Machine-learning estimates, not calculations

With estimated r2SCAN+rVV10, we obtain for the cubic Ti$_{3}$InN (100)/hexagonal Ti$_{2}$AlC (0001) interface an ideal work of separation (W$_{sep}$) of 3.63 J/m2.
With estimated r2SCAN+rVV10, we obtain for the orthorhombic AuSn$_{4}$ (110)/tetragonal NbP (001) interface an ideal work of separation (W$_{sep}$) of 3.01 J/m2.
Calculations on the orthorhombic Ti$_{9}$Se$_{2}$ (010)/cubic TiRu (100) interface with estimated r2SCAN+rVV10 yield an ideal work of separation (W$_{sep}$) of 3.97 J/m2.
Calculations on Be(0001) on BaO(001) (rock salt structure) with estimated r2SCAN+rVV10 (remark: this method failed a lab check: a work of adhesion's change between two substrates) yield a separation work of 0.72 J/m2.
With estimated r2SCAN+rVV10, we obtain for the cubic Cr$_{3}$Si (111)/trigonal SiO$_{2}$ (10$\bar{1}$0) interface (remark: this method failed a lab check: work of separation) an ideal work of separation (W$_{sep}$) of 2.98 J/m2.
With estimated r2SCAN+rVV10, we obtain for Mg(0001) on Hf-ended HfB2(0001) (aluminium diboride structure) (remark: this method has passed no lab check, and failed one on pairs that react) a separation work of 2.63 J/m2.
With estimated r2SCAN+rVV10, we obtain for the tetragonal Sr$_{2}$Nb$_{5}$O$_{9}$ (001)/hexagonal PdTe (0001) interface an ideal work of separation (W$_{sep}$) of 1.21 J/m2.
With estimated r2SCAN+rVV10, we obtain for the hexagonal C (0001)/tetragonal AgGaTe$_{2}$ (110) interface (remark: this method failed a lab check: work of separation) an ideal work of separation (W$_{sep}$) of 0.21 J/m2.
With estimated r2SCAN+rVV10, we obtain for I41md NbP(001) on P63/mmc PtSb(10-10) an ideal work of separation (W$_{sep}$) of 2.6 J/m2.
Calculations on the tetragonal FeNi (101)/tetragonal Mn$_{2}$Au (001) interface with estimated r2SCAN+rVV10 yield an ideal work of separation (W$_{sep}$) of 3.55 J/m2.
Calculations on the cubic NdCd (100)/orthorhombic CoB (210) interface with estimated r2SCAN+rVV10 yield an ideal work of separation (W$_{sep}$) of 3.7 J/m2.
With estimated r2SCAN+rVV10, we obtain for the hexagonal LaSeF (0001)/trigonal Ge$_{2}$Sb$_{2}$Te$_{5}$ (0001) interface an ideal work of separation (W$_{sep}$) of 0.3 J/m2.
With estimated r2SCAN+rVV10, we obtain for the cubic CdS (110)/rhombohedral SrZrN$_{2}$ (10$\bar{1}$4) interface an ideal work of separation (W$_{sep}$) of 0.82 J/m2.
With estimated r2SCAN+rVV10, we obtain for the hexagonal PtSn (10$\bar{1}$0)/orthorhombic CoAsS (120) interface (remark: this method failed a lab check: work of separation) an ideal work of separation (W$_{sep}$) of 1.21 J/m2.
Calculations on the W (100) [Im$\bar{3}$m]/cubic ScPt (111) interface with estimated r2SCAN+rVV10 yield an ideal work of separation (W$_{sep}$) of 4.23 J/m2.
Calculations on the tetragonal CuAlS$_{2}$ (101)/tetragonal Ba$_{2}$ZrO$_{4}$ (110) interface with estimated r2SCAN+rVV10 yield an ideal work of separation (W$_{sep}$) of 1.24 J/m2.
With estimated r2SCAN+rVV10, we obtain for the orthorhombic SrNbO$_{3}$ (010)/monoclinic Sr$_{2}$Ru$_{3}$O$_{10}$ (10$\bar{1}$) interface an ideal work of separation (W$_{sep}$) of 4.07 J/m2.
Calculations on the orthorhombic Ru$_{4}$Si$_{3}$ (001)/cubic Ta (110) interface with estimated r2SCAN+rVV10 yield an ideal work of separation (W$_{sep}$) of 5.17 J/m2.
With estimated r2SCAN+rVV10, we obtain for the hexagonal AlTi$_{4}$N$_{3}$ (0001)/tetragonal Ni$_{3}$P (101) interface an ideal work of separation (W$_{sep}$) of 5.02 J/m2.
With estimated r2SCAN+rVV10, we obtain for the tetragonal Mo$_{2}$N (100)/rhombohedral RbTmS$_{2}$ (10$\bar{1}$4) interface (remark: this method failed a lab check: work of separation) an ideal work of separation (W$_{sep}$) of 1.34 J/m2.
With estimated r2SCAN+rVV10, we obtain for Pm-3m Sr3SnO(100) on P6/mmm NbAu2(11-20) an ideal work of separation (W$_{sep}$) of 2.04 J/m2.
With estimated r2SCAN+rVV10, we obtain for Al (111)/B-terminated TiB$_{2}$ (0001) (remark: this method has passed no lab check, and failed one on pairs that react) a separation work of 3.44 J/m2.
Calculations on the cubic TiC (100)/cubic HoN (100) interface with estimated r2SCAN+rVV10 (remark: this method failed a lab check: work of separation) yield an ideal work of separation (W$_{sep}$) of 1.27 J/m2.
Calculations on the trigonal TiS$_{2}$ (0001)/cubic LaP (100) interface with estimated r2SCAN+rVV10 yield an ideal work of separation (W$_{sep}$) of 0.88 J/m2.